Cu (001) on BeO (10−10) by ML-r2SCAN+rVV10 → interlayer distance at the interface 2.26 Å
V(110) on NbC(001) (rock salt structure) by ML-r2SCAN+rVV10 → interlayer distance at the interface 1.46 Å
Re (0001) on S-terminated Ti2SC (0001) by ML-r2SCAN+rVV10 → interlayer distance at the interface 2.04 Å
Zn (0001) on MoO2 (−101) by ML-r2SCAN+rVV10 → interlayer distance at the interface 2.32 Å
Ta(110) on TaN-ended Ta2N(−12−11) (ε-Fe2N structure) by ML-r2SCAN+rVV10 → interlayer distance at the interface 2.26 Å
TiAl(101) on MoSi2(110) (molybdenum disilicide structure) by ML-r2SCAN+rVV10 → interlayer distance at the interface 2.19 Å
Ir (001) on layered boron nitride-type BN (0001) by ML-r2SCAN+rVV10 → interlayer distance at the interface 3.20 Å
La(111) on Si-ended V3Si(111) (A15 structure) by ML-r2SCAN+rVV10 → interlayer distance at the interface 1.91 Å
In (101) on NaF (110) by ML-r2SCAN+rVV10 → interlayer distance at the interface 2.71 Å
Mo (110) on Sr-terminated SrVO3 (001) by ML-r2SCAN+rVV10 → interlayer distance at the interface 2.58 Å
Sr (111) on PbWO4 (001) by ML-r2SCAN+rVV10 → interlayer distance at the interface 1.54 Å
Bi (0001) on VB (101) by ML-r2SCAN+rVV10 → interlayer distance at the interface 1.84 Å